Estimates from a network trained on simulations for possibly hypothetical materials (not simulated directly):

| formula | symmetry | theory | remark | maximum zone-center phonon frequency (no LO-TO splitting) [cm-1] |
|---|---|---|---|---|
| Ba$_2$SrTi$_3$O$_9$ (barium strontium titanium oxide) | Cmm2, orthorhombic | ML-DFT (r2SCAN) | without LO-TO splitting | 774 |
| UIF$_3$ | C2/m, monoclinic | ML-r2SCAN+rVV10 | without LO-TO splitting | 443 |
| K2Y3Cl9 | C2/m | ML-DFT (r2SCAN) | without LO-TO splitting | 278 |
| Ca$_2$LaTaO$_6$ (calcium lanthanum tantalum oxide) | R3, rhombohedral | ML-DFT (r2SCAN) | without LO-TO splitting | 747 |
| TcGaGe (technetium gallium germanide) | Cmcm, orthorhombic | ML-DFT (r2SCAN) | without LO-TO splitting | 305 |
| MgGaRhO4 | Imma | ML-r2SCAN+rVV10 | without LO-TO splitting | 682 |
| BiPb$_2$SbO$_6$ | C2/m, monoclinic | ML-DFT (r2SCAN) | without LO-TO splitting | 656 |
| IrAu$_2$ intermetallic | P6$_2$22, hexagonal | ML-DFT (r2SCAN) | without LO-TO splitting | 184 |
| AlInMo4W4Se16 | P-42m | ML-DFT (r2SCAN) | without LO-TO splitting | 374 |
| PrZn8Pd2Au2 | P63mc | ML-DFT (r2SCAN) | without LO-TO splitting | 229 |
| ordered Sn$_{0.5}$Si$_{0.5}$S$_2$ | I$\bar{4}$, tetragonal | ML-DFT (r2SCAN) | without LO-TO splitting | 525 |
| CaZn$_2$O$_3$ (calcium zinc oxide) | Fdd2, orthorhombic | ML-DFT (r2SCAN) | without LO-TO splitting | 584 |
| Ti$_3$C (titanium carbide) | P6$_3$22, hexagonal | ML-DFT (r2SCAN) | without LO-TO splitting | 612 |
| K2(H6TeO6)(SO4) | Imm2 | ML-DFT (r2SCAN) | without LO-TO splitting | 3596 |
| CuMnAuO$_4$ (copper manganese gold oxide) | Imma, orthorhombic | ML-r2SCAN+U | without LO-TO splitting | 617 |
| ordered Ba$_{0.5}$Sr$_{0.5}$Te$_2$ | Pmm2, orthorhombic | ML-r2SCAN+rVV10 | without LO-TO splitting | 168 |
| Cd6Fe5O11F5 | R3m | ML-r2SCAN+U | without LO-TO splitting | 668 |
| Sr$_2$FeGaO$_5$ (strontium iron gallium oxide) | Cmc2$_1$, orthorhombic | ML-r2SCAN+U | without LO-TO splitting | 686 |
| KRb6IrO6 | R-3m | ML-DFT (r2SCAN) | without LO-TO splitting | 605 |
| Ba2Fe2CuO6 | I-42d | ML-DFT (r2SCAN) | without LO-TO splitting | 702 |
| Ga2SnSb4Se9 | I41/amd | ML-r2SCAN+rVV10 | without LO-TO splitting | 250 |
| Li$_2$MgMn$_3$O$_8$ (lithium magnesium manganese oxide) | Pmc2$_1$, orthorhombic | ML-DFT (PBEsol) | without LO-TO splitting | 721 |
| K5MnZrNbO5F6 | P-421m | ML-PBEsol+U | without LO-TO splitting | 767 |
| Co2NiPt2 | P4/m | ML-DFT (r2SCAN) | without LO-TO splitting | 251 |